Surrogate-model predictions

Task: estimate the ML-estimated hybrid DFT (HSE06) result for a chromium interstitial defect neighboring a gallium vacancy defect (Cr_i–Vac_Ga) in monoclinic Ga2O3 (remark: shallow levels aren't counted).
Answer: double donor level (+2/+1) below Ec 3.01 eV

Task: estimate the ML-predicted hybrid DFT (HSE06) result for gallium-site yttrium neighboring gallium-site copper (Y_Ga–Cu_Ga) in wurtzite GaN (remark: shallow levels aren't counted).
Answer: acceptor level (0/−1) below Ec 2.49 eV

Task: estimate the ML-hybrid DFT (HSE06) result for copper on the oxygen site neighboring copper-site silver (Cu_O–Ag_Cu) in cuprite Cu2O (remark: shallow levels aren't counted).
Answer: double donor level (+2/+1) below Ec 1.56 eV

Task: estimate the estimated hybrid DFT (HSE06) result for magnesium-site zirconium neighboring oxygen-site nitrogen (Zr_Mg–N_O) in MgO in #225 (remark: shallow levels aren't counted).
Answer: acceptor level (0/−1) below Ec 0.25 eV

Task: estimate the ML-hybrid DFT (HSE06) result for Sn on Zn's site next to interstitial O in zinc-blende ZnS in F-43m (remark: shallow levels aren't counted).
Answer: transition level (+2/0) below Ec 2.4 eV

Q: What does ML-hybrid DFT (HSE06) give for carbon-site platinum neighboring carbon-site oxygen (Pt_C–O_C) in 4H-SiC (remark: shallow levels aren't counted)?
A: The triple donor level (+3/+2) below Ec is 2.7 eV.

Q: What does ML-hybrid DFT (HSE06) give for tin-site zirconium neighboring oxygen-site phosphorus (Zr_Sn–P_O) in rutile SnO2 in #136 (remark: shallow levels aren't counted)?
A: The transition level (+3/+1) below Ec is 1.18 eV.

Task: estimate the ML-estimated hybrid DFT (HSE06) result for aluminum-site silicon neighboring aluminum-site silver (Si_Al–Ag_Al) in wurtzite AlN in #186 (remark: shallow levels aren't counted).
Answer: acceptor level (0/−1) below Ec 3.8 eV

Q: What does surrogate hybrid DFT (HSE06) give for gallium at a substitutional site neighboring beryllium at a substitutional site (Ga_Si–Be_Si) in Si-I (remark: shallow levels aren't counted)?
A: The triple acceptor level (−2/−3) below Ec is 0.19 eV.

Task: estimate the estimated hybrid DFT (HSE06) result for a lithium interstitial defect neighboring silicon-site magnesium (Li_i–Mg_Si) in β-Si3N4 (remark: shallow levels aren't counted).
Answer: acceptor level (0/−1) below Ec 5.01 eV

Task: estimate the ML-predicted hybrid DFT (HSE06) result for a copper interstitial defect neighboring sulfur at a substitutional site (Cu_i–S_C) in cubic diamond (C) (remark: shallow levels aren't counted).
Answer: acceptor level (0/−1) below Ec 0.83 eV

Task: estimate the ML-predicted hybrid DFT (HSE06) result for N on O's site next to interstitial N in monoclinic HfO2 in P21/c (remark: shallow levels aren't counted).
Answer: double donor level (+2/+1) below Ec 3.58 eV

Q: What does ML-hybrid DFT (HSE06) give for a cobalt interstitial defect neighboring aluminum-site iron (Co_i–Fe_Al) in alpha-Al2O3 (remark: shallow levels aren't counted)?
A: The double donor level (+2/+1) below Ec is 5.3 eV.

Task: estimate the ML-hybrid DFT (HSE06) result for scandium-site phosphorus neighboring scandium-site gallium (P_Sc–Ga_Sc) in C-type Sc2O3 (remark: shallow levels aren't counted).
Answer: transition level (−3/−4) below Ec 0.33 eV

Q: What does estimated hybrid DFT (HSE06) give for a carbon interstitial defect neighboring an oxygen vacancy defect (C_i–Vac_O) in zincite (ZnO) (remark: shallow levels aren't counted)?
A: The double donor level (+2/+1) below Ec is 0.87 eV.

Q: What does ML-hybrid DFT (HSE06) give for titanium-site yttrium neighboring oxygen-site tellurium (Y_Ti–Te_O) in rutile (TiO2) (remark: shallow levels aren't counted)?
A: The transition level (+6/+5) below Ec is 3.13 eV.